{"formula": "glassy (SiO₂)₀.₆₆₇(Al₂O₃)₀.₁₅₂(La₂O₃)₀.₀₆₁(MgO)₀.₁₂₁", "xc": "an ML model of a learned potential", "ρ [g/cc]": 2.9}
{"formula": "glassy Si₉As₅S₈₆", "xc": "an ML model of a learned potential", "ρ [g/cc]": 2.0}
{"formula": "glassy (SiO₂)₀.₅₆₁(Al₂O₃)₀.₂₄₅(Ta₂O₅)₀.₁₉₄", "xc": "an ML model of a learned potential", "ρ [g/cc]": 3.8}
{"formula": "amorphous Al44Ta29Si27 oxide", "xc": "an ML model of a learned potential", "ρ [g/cc]": 4.1}
{"formula": "glassy Si₀.₄₂Y₀.₃₇Ta₀.₂₁O₀.₉₈N₀.₆₂₇", "xc": "an ML model of a learned potential", "ρ [g/cc]": 5.1}
{"formula": "glassy Ge₅₂Se₄₈", "xc": "an ML model of a learned potential", "ρ [g/cc]": 4.7}
{"formula": "glassy (SiO₂)₀.₆₃(La₂O₃)₀.₂₁₂(HfO₂)₀.₁₅₈", "xc": "an ML model of a learned potential", "ρ [g/cc]": 4.4}
{"formula": "amorphous Si63Mg37 oxide", "xc": "an ML model of a learned potential", "ρ [g/cc]": 2.5}
{"formula": "amorphous Ge58Al34Sc8 oxynitride with 24% N", "xc": "an ML model of a learned potential", "ρ [g/cc]": 3.7}
{"formula": "amorphous Si52Y39Nb9 oxynitride with 15% N", "xc": "an ML model of a learned potential", "ρ [g/cc]": 3.9}
{"formula": "glassy Ge₅Si₁₅Se₈₀", "xc": "an ML model of a learned potential", "ρ [g/cc]": 3.6}
{"formula": "amorphous La52Ti26Ta12Sb10 oxide", "xc": "an ML model of a learned potential", "ρ [g/cc]": 5.8}
{"formula": "amorphous Y41Ti33Si26 oxide", "xc": "an ML model of a learned potential", "ρ [g/cc]": 4.2}
{"formula": "amorphous S79Sc21 oxide", "xc": "an ML model of a learned potential", "ρ [g/cc]": 3.0}
{"formula": "glassy (SiO₂)₀.₇₄₂(Sc₂O₃)₀.₂₅₈", "xc": "an ML model of a learned potential", "ρ [g/cc]": 2.8}
{"formula": "amorphous Sb25Si25Te26Se24", "xc": "an ML model of a learned potential", "ρ [g/cc]": 4.5}